Surrogate-model predictions

We ran ML-r2SCAN on interstitial Au (Au_i) diffusion in ZrO2 (zirconium dioxide) (P2_1/c, no. 14) (monoclinic, q = +2) and found that its migration barrier is 3.06 eV.